Estimates from a network trained on simulations for materials that may not exist

Crystal  Space group  Functional  Result
CdCoIO6  P312, #149  ML-r2SCAN meta-GGA  mean lattice thermal conductivity with one isotope of each element at 300 K by the Boltzmann equation in r2SCAN 10.7 W/(m K)
DyTi9TeSe19  I4, #79  ML-r2SCAN meta-GGA  bulk modulus 31.9 GPa